GeLaZn11 in C2/m, monoclinic / ML-r2SCAN / net spin moment 0.00 μB/atom
P6/mmm YbSi2(10-11) on Cm AlGa3N4(010) [wurtzite (11-20)] / ML-r2SCAN+rVV10 / dipole potential step across the interface 0.0 eV
AgOTi3 in Cmcm, orthorhombic / ML-r2SCAN / L* 80
Al3Pt12W in P4/mmm, tetragonal / ML-r2SCAN / plasmonic quality factor −ε_1/ε_2 at 633 nm 0.0